Machine-learning estimates, not calculations

- I41md TaAs(001) on Ibam Ba2ZnBi2(010): estimated r²SCAN+rVV10 (remark: this method failed a lab check: work of separation) work of separation (WoS) 1.58 J m-2
- IrSi(010) (Pnma)/Mg(10-11) (P63/mmc) junction: estimated r²SCAN+rVV10 work of separation (WoS) 2.63 J m-2
- P6/mmm ThNi2(0001) on P63/mmc Zr(10-10): estimated r²SCAN+rVV10 work of separation (WoS) 4.51 J m-2
- P63/m Nb3Te4(10-10) on Pnma IrGe(001): estimated r²SCAN+rVV10 work of separation (WoS) 1.72 J m-2
- Th(100) (Fm-3m)/W(110) (Im-3m) junction: estimated r²SCAN+rVV10 work of separation (WoS) 3.57 J m-2
- CoAl(110) (Pm-3m)/ZrMo2(110) (Fd-3m) junction: estimated r²SCAN+rVV10 work of separation (WoS) 4.21 J m-2
- P-3m1 NiTe2(0001) on Pm-3m TmAu(111): estimated r²SCAN+rVV10 work of separation (WoS) 1.96 J m-2
- TaN(10-10) (P-6m2)/Nb3Te(110) (Pm-3n) junction: estimated r²SCAN+rVV10 work of separation (WoS) 3.56 J m-2
- Cu2SnS3(010) (Cc)/Cu2GeS3(010) (Cc) junction: estimated r²SCAN+rVV10 work of separation (WoS) 1.28 J m-2
- LiPd(10-11) (P-6m2)/YbIn(110) (Pm-3m) junction: estimated r²SCAN+rVV10 work of separation (WoS) 2.11 J m-2
- LaMg(110) (Pm-3m)/Zr3Te(100) (I-4) junction: estimated r²SCAN+rVV10 work of separation (WoS) 2.06 J m-2
- HgIn(10-14) (R-3m)/Ir3Si(110) (I4/mcm) junction: estimated r²SCAN+rVV10 work of separation (WoS) 2.96 J m-2
- MoO2(001) (P42/mnm)/In(001) (I4/mmm) junction: estimated r²SCAN+rVV10 work of separation (WoS) 1.04 J m-2
- ScTe(10-10) (P63/mmc)/SrIn2P2(0001) (P63/mmc) junction: estimated r²SCAN+rVV10 (remark: this method failed a lab check: work of separation) work of separation (WoS) 0.93 J m-2
- P42/mnm ZnF2(101) on Pmn21 Te2SO7(010): estimated r²SCAN+rVV10 work of separation (WoS) 0.27 J m-2
- PdSi(011) (Pnma)/ZrO2(001) (P42/nmc) junction: estimated r²SCAN+rVV10 (remark: this method failed a lab check: work of separation) work of separation (WoS) 1.37 J m-2